Surrogate-model predictions for possibly hypothetical materials.

LiTa3Si6N12 (P63/mcm)
functional: ML-DFT-r2SCAN
elastic shear modulus: 73 GPa

RbNbO3 (P3)
functional: ML-DFT-r2SCAN
remark: without LO-TO splitting
highest optical phonon frequency at Γ: 849 cm⁻¹

Sr2AlBiSe5 (Cmc21)
functional: ML-DD-r2SCANH with spin-orbit coupling
estimated Eg: 2.3 eV

Ag16InIr7Al8S32 (I-4)
functional: ML-r2SCANh
ΔEf: -0.6 eV per atom

SrGaF5 (P212121)
functional: ML-r2SCAN+rVV10
elastic shear modulus: 31 GPa

NiSb/diamond(001) interface
functional: ML-DFT-r2SCAN
interfacial energy σ: 4.3 J/m2

(11-20)-oriented Li6OsO6 surface (R-3), from the bulk band edges
functional: ML-DFT-HSE06
ionization potential (IP): 5.1 eV

Ni2ZnTe6 (P-3)
functional: ML-DFT-r2SCAN
estimated Eg: 0.0 eV